Approximate values: calculated results with some random noise added.

Our approximate HSE06 estimate of the metastable transition level above valence band (0/-1) for the sulfur–phosphorus complex (S_C–P_C) in cubic diamond (carbon) is about 4.00 eV.
The approximate r2SCAN number for the metastable transition level above valence band (0/-1) of the vacancy–niobium complex (V_Zr–Nb_Zr) in monoclinic zirconia (P21/c, #14) (remark: the host may rearrange around Nb_Zr–v_Zr(0)) is 1.30 eV.
For reference, the approximate HSE06 metastable transition level above valence band (+1/0) for the magnesium–arsenic complex (Mg_Ga–As_N) in wurtzite gallium nitride (P63mc, #186) (remark: As_N–Mg_Ga can rearrange into a lower defect) is 0.73 eV.
Entry for Al on Zr's site next to N on O's site in monoclinic ZrO2 (P21/c): approximate HSE06 metastable transition level above valence band (-1/-2) = about 2.2 eV.
Modelling In on Hf's site next to Lu on Hf's site in monoclinic HfO2 (P21/c) with approximate HSE06, one finds that the metastable transition level above valence band (-1/-2) is about 0.37 eV.
[approximate r2SCAN] The metastable transition level above valence band (+1/0) for the hydrogen–hydrogen complex (H_i–H_i) in periclase (magnesium oxide) is 2.28 eV.
Method: approximate r2SCAN; property: metastable transition level above valence band (-2/-3); structure: the hydrogen–strontium complex (H_i–Sr_Hf) in monoclinic hafnium oxide (P21/c, #14); value: 2.62 eV.
[approximate HSE06] The metastable transition level above valence band (+2/+1) for O on As's site next to interstitial H in zinc-blende AlAs (F-43m) is 0.45 eV.
For the gallium–gallium complex (Ga_Mg–Ga_Mg) in rock-salt magnesium oxide, approximate r2SCAN gives the metastable transition level above valence band (-1/-2) as 4.9 eV.
With exchange and correlation described by approximate r2SCAN, the metastable transition level above valence band (+1/0) for a vacancy of Ti next to interstitial H in anatase TiO2 (I41/amd) (remark: the host may rearrange around v_Ti–H_i(+1); the host may rearrange around v_Ti–H_i(0)) is about 1.80 eV.
The table lists the approximate HSE06 metastable transition level above valence band (+2/+1) for the tungsten–carbon complex (W_Hf–C_O) in monoclinic ordered Hf0.5Zr0.5O2 (Pc, #7, an ordered alloy) as 2.21 eV.
